# Values estimated by a neural network for possibly hypothetical materials (not simulated directly)

With ML-r2SCAN, we obtain for ZrNbMnRu (P4mm) an elastic constant C13 of 105 GPa.

With ML-r2SCAN, we obtain for YSc2AlO (P4/mmm) an elastic constant C13 of 59 GPa.

With ML-r2SCAN, we obtain for YAu4In2 (I4/mmm) an elastic constant C13 of 79 GPa.

With ML-r2SCAN, we obtain for Nb5Cr4Mo (P4/mmm) an elastic constant C13 of 109 GPa.

With ML-r2SCAN, we obtain for Ti6Al5Ga5 (P3m1) an elastic constant C13 of 48 GPa.

Calculations on BaSr3In2Ir2O12 (P2/m) with ML-r2SCAN yield an elastic constant C13 of 110 GPa.

With ML-r2SCAN, we obtain for Li3Ta3Ge2O13 (P-62m) an elastic constant C13 of 84 GPa.

Calculations on BaV3Cr3ReO14 (Cm) with ML-r2SCAN+U yield an elastic constant C13 of 90 GPa.